| Formula | Space group | Functional | Remark | Result |
|---|---|---|---|---|
| MnZnRuAl | F-43m | ML-r²SCAN | - | predicted band gap 0.00 eV |
| orthorhombic Nb3O2(001) slab | Cmcm | ML-vdW-DF-cx | - | E_vac − E_F 3.97 eV |
| RuSi(110) covered by Ag3PO4(110) | - | ML-r2SCAN+rVV10 | this method failed a lab check | work of separation 2.19 J m-2 |
| GaAsP (62.5% P)/In0.125Al0.75Ga0.125As0.625Sb0.375 heterojunction on a (001) InP substrate | - | ML-HSE06 with spin–orbit coupling | this method failed a lab check | conduction-band offset (In0.125Al0.75Ga0.125As0.625Sb0.375 minus GaAs0.375P0.625) 0.54 eV |